compound & symmetry & case & method & remark & result \\
\hline
Sc2ZrSnO6 & P2/c & - & ML-HSE & - & electronic part of the relative permittivity (ε$_{el}$) 4.67 \\
HfGe$_{2}$O$_{6}$ & C2/c & point defect Nb$_{\mathrm{Hf}}$ & ML-HSE & further charges may be stable & trap level E$_{t}$ − E$_{v}$ (-1/0) 5.01 eV \\
YNi$_{3}$Al$_{9}$ & R$\bar{3}$m & - & ML-r²SCAN, quasi-harmonic to first order & - & direction-averaged linear expansion coefficient α$_{L}$(300 K) computed with the r2SCAN functional 10.6 ×10⁻⁶ K⁻¹ \\
hexagonal Ti(0001) contact to rhombohedral CuGaO$_{2}$(01$\bar{1}$2) & - & - & ML-r²SCAN+rVV10 with HSE06 band edges & this method failed a lab check & n-type Schottky barrier height 0.70 eV \\